formula; theory; remark; work of separation (WoS) [J m-2]
AuZn(100) (Pm-3m)/CdS(10-10) (P63mc); ML-r²SCAN+rVV10; this method failed a lab check; 1.14
LiF(100) (Fm-3m)/InF3(10-14) (R-3c); ML-r²SCAN+rVV10; this method failed a lab check; 0.67
YOF(0001) (R-3m)/Pd5B2(100) (C2/c); ML-r²SCAN+rVV10; this method failed a lab check; 0.59
PtGe(101) (Pnma)/Ti2AlC(0001) (P63/mmc); ML-r²SCAN+rVV10; this method failed a lab check; 4.45
SnO(001) (P4/nmm)/ZnO2H2(101) (P212121); ML-r²SCAN+rVV10; this method failed a lab check; 0.47
MoSe2(0001) (P63/mmc)/Xe(110) (Fm-3m); ML-r²SCAN+rVV10; this method failed a lab check; 0.16
Bi2Se3(0001) (R-3m)/BaO(100) (Fm-3m); ML-r²SCAN+rVV10; this method failed a lab check; 0.37
Ba2ZnBi2(010) (Ibam)/BaO(100) (Fm-3m); ML-r²SCAN+rVV10; this method failed a lab check; 0.50
SiTe2(0001) (P-3m1)/Ni(100) (Fm-3m); ML-r²SCAN+rVV10; this method failed a lab check; 2.44
WS2(0001) (P63/mmc)/LiI(110) (Fm-3m); ML-r²SCAN+rVV10; this method failed a lab check; 0.21
ThP(100) (Fm-3m)/Gd2O3(110) (Ia-3); ML-r²SCAN+rVV10; this method failed a lab check; 1.23
Tc(10-10) (P63/mmc)/AuI(001) (P42/ncm); ML-r²SCAN+rVV10; this method failed a lab check; 1.31
TiRu(110) (Pm-3m)/Ta5N6(10-10) (P63/mcm); ML-r²SCAN+rVV10; this method failed a lab check; 4.40
CaP(10-10) (P-62m)/Al2O3(0001) (R-3c), fit 2; ML-r²SCAN+rVV10; this method failed a lab check; 2.06
P6222 TaGe2(0001) on P63/m PrBr3(10-10); ML-r²SCAN+rVV10; this method failed a lab check; 0.39
LiCoO2(0001) (R-3m)/MgTiO3(0001) (R-3), fit 3; ML-r²SCAN+rVV10; this method failed a lab check; 2.43